{"compound": "La2O3-Bi2O3-TiO2 glass (31.9 mol% TiO2 and 24.4 mol% Bi2O3, balance La2O3)", "method": "ML-r²SCAN", "remark": "a learned potential made the glass", "DC dielectric constant": 23.9}
{"compound": "La0.95Mg0.05O0.59N0.59 glass", "method": "ML-r²SCAN", "remark": "a learned potential made the glass", "DC dielectric constant": 28.3}
{"compound": "amorphous Hf51Nb33Ti16 oxide", "method": "ML-r²SCAN", "remark": "a learned potential made the glass", "DC dielectric constant": 21.3}
{"compound": "Si0.81B0.19O0.29N1.08 glass", "method": "ML-r²SCAN", "remark": "a learned potential made the glass", "DC dielectric constant": 7.25}
{"compound": "Si0.4B0.38Al0.22O0.75N0.64 glass", "method": "ML-r²SCAN", "remark": "a learned potential made the glass", "DC dielectric constant": 6.12}
{"compound": "amorphous W46Al36Zr18 oxide", "method": "ML-r²SCAN", "remark": "a learned potential made the glass", "DC dielectric constant": 9.9}
{"compound": "In2O3-HfO2-WO3 glass (33.6 mol% HfO2 and 6.4 mol% WO3, balance In2O3)", "method": "ML-r²SCAN", "remark": "a learned potential made the glass", "DC dielectric constant": 17.6}
{"compound": "H57In43 glass (1.848 g/cm3)", "method": "ML-r²SCAN", "remark": "a learned potential made the glass", "DC dielectric constant": 15.4}
{"compound": "amorphous Sb63S37", "method": "ML-r²SCAN", "remark": "a learned potential made the glass", "DC dielectric constant": 32.7}
{"compound": "amorphous Si70Al30 oxynitride with 14% N", "method": "ML-r²SCAN", "remark": "a learned potential made the glass", "DC dielectric constant": 5.45}
{"compound": "Pb0.56Zn0.44O glass", "method": "ML-r²SCAN", "remark": "a learned potential made the glass", "DC dielectric constant": 17.6}
{"compound": "Ga2O3-Al2O3-SnO2 glass (32.2 mol% Al2O3 and 26.1 mol% SnO2, balance Ga2O3)", "method": "ML-r²SCAN", "remark": "a learned potential made the glass", "DC dielectric constant": 10.9}
{"compound": "Al0.76B0.19Zr0.05O1.05N0.31 glass", "method": "ML-r²SCAN", "remark": "a learned potential made the glass", "DC dielectric constant": 8.8}
{"compound": "Se73Si23As4 glass", "method": "ML-r²SCAN", "remark": "a learned potential made the glass", "DC dielectric constant": 6.31}
{"compound": "Si0.66H0.24N0.1 glass (2.330 g/cm3)", "method": "ML-r²SCAN", "remark": "a learned potential made the glass", "DC dielectric constant": 14.0}
{"compound": "Si0.72Mg0.28O1.21N0.34 glass", "method": "ML-r²SCAN", "remark": "a learned potential made the glass", "DC dielectric constant": 6.70}
{"compound": "Ge0.77H0.2N0.03 glass (2.162 g/cm3)", "method": "ML-r²SCAN", "remark": "a learned potential made the glass", "DC dielectric constant": 19.2}
{"compound": "Si0.75Al0.25O0.82N0.7 glass", "method": "ML-r²SCAN", "remark": "a learned potential made the glass", "DC dielectric constant": 7.06}
{"compound": "amorphous La48B30Cu22 oxide", "method": "ML-r²SCAN", "remark": "a learned potential made the glass", "DC dielectric constant": 17.5}
{"compound": "SiO2-P2O5-Al2O3 glass (24.3 mol% P2O5 and 10.8 mol% Al2O3, balance SiO2)", "method": "ML-r²SCAN", "remark": "a learned potential made the glass", "DC dielectric constant": 4.22}
{"compound": "P2O5/La2O3-doped SnO2 glass (5.5 mol% P2O5 and 3.8 mol% La2O3)", "method": "ML-r²SCAN", "remark": "a learned potential made the glass", "DC dielectric constant": 14.2}
{"compound": "amorphous Ta58As33Si9 oxide", "method": "ML-r²SCAN", "remark": "a learned potential made the glass", "DC dielectric constant": 13.4}
{"compound": "ZrO2-La2O3-SiO2 glass (35.9 mol% SiO2 and 19.8 mol% La2O3, balance ZrO2)", "method": "ML-r²SCAN", "remark": "a learned potential made the glass", "DC dielectric constant": 17.4}
{"compound": "amorphous Ti80Ba20 oxide", "method": "ML-r²SCAN", "remark": "a learned potential made the glass", "DC dielectric constant": 24.7}